Output of a DFT surrogate for real and hypothetical materials (not calculations):

Within ML-r2SCAN+rVV10, the LiCl(110)/Sb(0001) interface (remark: this method failed a lab check) is found to have an ideal work of separation of 0.22 J m⁻².
Within ML-r2SCAN+rVV10, the baddeleyite-type ZrO2(−111)/Cu(001) interface (remark: this method failed a lab check) is found to have an ideal work of separation of 1.10 J m⁻².
the HfGeO4(112)/CoAl(110) interface was studied in ML-r2SCAN+rVV10 (remark: this method failed a lab check), where its ideal work of separation equals 2.00 J m⁻².
V(110) on LiNbO3(11−20) (lithium niobate structure) was studied in ML-r2SCAN+rVV10 (remark: this method failed a lab check), where its ideal work of separation equals 3.03 J m⁻².
the VB(111)/Al(111) interface was studied in ML-r2SCAN+rVV10 (remark: this method failed a lab check), where its ideal work of separation equals 3.33 J m⁻².
CuPd(110) on Ta2O5(110) (B-type pentoxide structure) was studied in ML-r2SCAN+rVV10 (remark: this method failed a lab check), where its ideal work of separation equals 1.19 J m⁻².
the TiC(110)/Be(0001) interface was studied in ML-r2SCAN+rVV10 (remark: this method failed a lab check), where its ideal work of separation equals 4.07 J m⁻².
Al(111) on NbN(001) (rock salt structure) was studied in ML-r2SCAN+rVV10 (remark: this method failed a lab check), where its ideal work of separation equals 1.67 J m⁻².
Within ML-r2SCAN+rVV10, the Li2SiO3(100)/Al3Sc(111) interface (remark: this method failed a lab check) is found to have an ideal work of separation of 0.51 J m⁻².
the PtSi(111)/Al3Sc(111) interface was studied in ML-r2SCAN+rVV10 (remark: this method failed a lab check), where its ideal work of separation equals 2.59 J m⁻².
Within ML-r2SCAN+rVV10, the ZrN(001)/Ba(110) interface (remark: this method failed a lab check) is found to have an ideal work of separation of 1.00 J m⁻².
Within ML-r2SCAN+rVV10, the VSi2(0001)/AgMg(110) interface (remark: this method failed a lab check) is found to have an ideal work of separation of 2.12 J m⁻².